Formula	Symmetry	System	Functional	Remark	Result
tetragonal Ba<sub>2</sub>FeCo<sub>3</sub>C<sub>3</sub>	P4<sub>2</sub>/mmc	-	ML-PBEsol	-	energy gain of the FM state over the most stable alternative spin configuration -6 meV per magnetic atom
CuCaGa4O8	R3m	-	ML-r²SCAN + SOC	-	valence-band linear Rashba/Dresselhaus spin-splitting coefficient 0.0761 eV Å
orthorhombic Ni<sub>2</sub>PdSi	Cmcm	-	ML-r2SCAN	-	ε<sub>2</sub>^inter(5 eV) 6.99
La2ErRu2	C2/c	-	ML-r2SCAN	4f moments left out	net magnetization 0.000 Bohr magnetons per atom
monoclinic TlPb<sub>3</sub>O<sub>3</sub>F	Pm	-	ML-r²SCAN+rVV10 shifted to the HSE06 gap	-	refractive index extrapolated to infinite wavelength 2.42
YIr3Cu2	P6/mmm	-	ML-r2SCAN	-	R(450 nm) 61.9 %
orthorhombic TiB	Cmcm	-	ML-r2SCAN	-	Young's modulus of elasticity 457 GPa
Sc2SiB6	Pbam	-	ML-r2SCAN	-	Poisson's ratio σ 0.161
trigonal RbCoMo<sub>2</sub>O<sub>8</sub>	P-3m1	-	ML-r²SCAN+U	-	highest spin moment in any atom-centred sphere 2.46 μB
Hg13H17NO2Te	P-1	-	ML-r²SCAN+rVV10 shifted to the HSE06 gap	-	birefringence at a wavelength of 589 nm 0.59
orthorhombic SrAsF<sub>5</sub>	Pbcm	evaluated at temperature T = 300 K	ML-r²SCAN+rVV10	-	phonon thermal diffusivity 0.52 mm²/s
Ni2CuGa4	R-3m	-	ML-r2SCAN	-	ε<sub>2</sub>^inter(1.25 eV) 18.9
orthorhombic P	Cmce	O substitutional, defect formation energy minimized over growth conditions	ML-r²SCAN+rVV10 with HSE06 band edges	further charges may be stable	formation energy E<sub>f</sub> of the defect with charge 0 for a Fermi level at the top of the valence band 2.12 eV
cubic NaCl(100)/orthorhombic ZrGeTe<sub>4</sub>(010) heterojunction	-	-	ML-r²SCAN+rVV10 with HSE06 band edges	-	conduction band offset E<sub>c</sub>(NaCl) − E<sub>c</sub>(ZrGeTe<sub>4</sub>) 3.11 eV
triclinic K<sub>10</sub>Ac<sub>3</sub>La<sub>3</sub>Ce<sub>2</sub>Np<sub>2</sub>Te<sub>20</sub>	P-1	-	ML-r²SCAN+rVV10 shifted to the HSE06 gap	-	direct-transition absorption onset at α = 1 × 10⁴ cm⁻¹ 2.58 eV
monoclinic Zr<sub>2</sub>BeSi	P2<sub>1</sub>/m	-	ML-r2SCAN	-	θ<sub>D</sub> 546 K